Output of a DFT surrogate for known or invented materials (not first-principles results)

[ML-r2SCAN+U shifted to the HSE06 gap] FeMo2O8Rb in C2/c: n at 589 nm = 2.0
[ML-r2SCAN+rVV10 shifted to the HSE06 gap] AgGdMgS3 in Cmcm: n at 589 nm = 2.7